A fitted model's guesses for real and hypothetical materials (not first-principles results)

At the ML-DFT (r2SCAN) level, Ti2Au5As2 (I4/mmm) shows an unscreened plasma frequency of 3.50 eV.
At the ML-DFT (r2SCAN) level, ZrPdAl (P6₃/mmc, #194) shows an unscreened plasma frequency of 5.12 eV.
At the ML-DFT (r2SCAN) level, CaAg6Al (R-3m) shows an unscreened plasma frequency of 5.53 eV.
At the ML-DFT (r2SCAN) level, Cu3Ag4GePt5Au4 (Pbam) shows an unscreened plasma frequency of 5.08 eV.
At the ML-DFT (r2SCAN) level, Y2RuIr (P4/mmm) shows an unscreened plasma frequency of 6.01 eV.
According to ML-DFT (r2SCAN), ZrCu₂Al₂ (P4/nmm, #129) has an unscreened plasma frequency of 4.97 eV.
According to ML-DFT (r2SCAN), TiAl7Os7O25 (Fd-3m) has an unscreened plasma frequency of 0.73 eV.
At the ML-DFT (r2SCAN) level, Sr3In7Si4 (Imm2) shows an unscreened plasma frequency of 3.70 eV.
At the ML-DFT (r2SCAN) level, Mn₂Ti₂NiPdGa₂ (P4̄m2, #115) shows an unscreened plasma frequency of 2.66 eV.
According to ML-DFT (r2SCAN), RhSnS₂ (R3̄m, #166) has an unscreened plasma frequency of 4.18 eV.
At the ML-DFT (r2SCAN) level, NbAs₃Pd₄RuRh (R3m, #160) shows an unscreened plasma frequency of 3.06 eV.
At the ML-DFT (r2SCAN) level, La₅Pt (Amm2, #38) shows an unscreened plasma frequency of 2.53 eV.
At the ML-DFT (r2SCAN) level, Nd8InSn7Pt8 (Fmm2) shows an unscreened plasma frequency of 2.20 eV.
At the ML-DFT (r2SCAN) level, SrZrAl5Si2Rh7 (C2) shows an unscreened plasma frequency of 2.96 eV.
At the ML-r2SCAN+rVV10 level, La4BiNSe2 (P2/m) shows an unscreened plasma frequency of 2.52 eV.
At the ML-r2SCAN+rVV10 level, Ta₂Te₃ (I4̄m2, #119) shows an unscreened plasma frequency of 1.61 eV.